Properties predicted by machine learning for possibly hypothetical materials (not calculations):

* CuYSrSe$_2$S(001) surface (Cmcm), from the bulk band edges: ML-DFT (r2SCAN) ionization energy 4.72 eV
* Cs2KMoBr6 (Fm-3m), (110) surface, from the bulk band edges: ML-r2SCAN+U+rVV10 ionization energy 6.33 eV
* VOF3 (R32), (0001) surface, from the bulk band edges: ML-hybrid DFT (HSE06) ionization energy 11.43 eV
* Sc$_2$Ba$_2$O$_5$(100) surface (P2$_1$/c), from the bulk band edges: ML-DFT (r2SCAN) ionization energy 4.59 eV
* TiCuBaTe$_3$(011) surface (Cmcm), from the bulk band edges: ML-hybrid DFT (HSE06) ionization energy 5.03 eV
* NaK$_4$F$_5$(02-21) surface (R-3m), from the bulk band edges: ML-DFT (r2SCAN) ionization energy 6.32 eV
* AlNa$_5$KAs$_3$(20-1) surface (C2/m), from the bulk band edges: ML-hybrid DFT (HSE06) ionization energy 2.79 eV
* CaScSe2F (P4/nmm), (100) surface, from the bulk band edges: ML-hybrid DFT (HSE06) ionization energy 5.76 eV